# Output of a DFT surrogate for real and hypothetical materials (not calculations)

Calculations on hydrogen in palladium at 700 K with ML-r2SCAN yield a GB segregation free energy of -0.11 eV.
With ML-r2SCAN, we obtain for Mn dissolved in Co (hcp) at 800 K a GB segregation free energy of -0.22 eV.
With ML-r2SCAN, we obtain for iron in aluminum at 750 K a GB segregation free energy of -0.35 eV.
Calculations on antimony in copper at 700 K with ML-r2SCAN yield a GB segregation free energy of -0.72 eV.
With ML-r2SCAN, we obtain for cobalt in platinum at 800 K a GB segregation free energy of 0.05 eV.
Calculations on fluorine in iridium at 550 K with ML-r2SCAN yield a GB segregation free energy of -1.56 eV.
Calculations on boron in aluminum at 700 K with ML-r2SCAN yield a GB segregation free energy of -0.78 eV.
With ML-r2SCAN, we obtain for gold in aluminum at 400 K a GB segregation free energy of -0.47 eV.